Throughout this document, values are a machine-learned model's estimates of what the named functional would produce, not calculations or measurements. Some random noise has been added.

With exchange and correlation described by surrogate HSE06 hybrid DFT, the E_bind (neutral defects, positive means attraction) for Se on Sb's site next to interstitial Cl in zinc-blende GaSb (F-43m) is about 1.3 eV.
At the surrogate HSE06 hybrid DFT level, the pair binding energy (energy cost of separating the pair) for neutral pair from neutral constituents for Ga on Mg's site next to Sc on Mg's site in MgO (Fm-3m) is 0.6 eV.
Here the pairing energy (neutral pair from neutral constituents, positive = bound) for a hydrogen-on-oxygen substitution paired with a molybdenum-on-strontium substitution in antiferrodistortive STO is given by surrogate HSE06 hybrid DFT as about 1.7 eV.
Surrogate HSE06 hybrid DFT | Y-site Sb adjacent to a Ru interstitial in cubic yttrium oxide (Ia$\bar{3}$, #206) | binding energy (neutral defects, isolated defects minus complex) | 2.4 eV
For a vacancy of Al next to Fe on Al's site in wurtzite AlN (P63mc), the binding energy (positive if they attract) (between neutral defects) expected from surrogate HSE06 hybrid DFT is 1.6 eV.
We report the surrogate HSE06 hybrid DFT pair binding energy (neutral defects, isolated defects minus complex) for the Fe-Ag pair (Fe_i–Ag_Ga) in CuAu-I ordered In0.5Ga0.5As (an ordered alloy) as 1.2 eV.
Based on surrogate HSE06 hybrid DFT, the binding energy (energy cost of separating the pair) for neutral pair from neutral constituents for the Se_As–P_Ga pair in CuAu-type In0.5Ga0.5As (alloy in an ordered configuration) is estimated at 0.4 eV.
Question: For a vacancy of O next to Ni on Mg's site in MgO (Fm-3m), what is the pairing energy (neutral defects, positive means attraction) in surrogate HSE06 hybrid DFT? Answer: about 1.92 eV.
In the surrogate HSE06 hybrid DFT description of Br on O's site next to interstitial Ta in HfO2 (Pca21), the binding energy (positive if they attract) (between neutral defects) is -0.45 eV.
Density functional theory with surrogate HSE06 hybrid DFT puts the association energy for neutral pair from neutral constituents (> 0 is attractive) for Ba on Ga's site next to W on Ga's site in wurtzite GaN (P63mc) at about 1.3 eV.
For the Ba_{La}–Sb_{O} pair in hexagonal La₂O₃ (P3̄m1, #164), the pairing energy (energy cost of separating the pair) for neutral pair from neutral constituents expected from surrogate HSE06 hybrid DFT is about -0.13 eV.
